Surrogate-model predictions for possibly hypothetical materials (not simulated directly):

Calculations on Ca2Fe2Ge2W in C2/m with ML-r²SCAN yield a shear sound velocity of 2.64 km s⁻¹.